Properties predicted by machine learning (not first-principles results):

ML-r2SCAN+rVV10 predicts that tetragonal hafnium oxysulfide (HfOS) (I4/m) has an estimated lowest direct bandgap of 2.91 eV.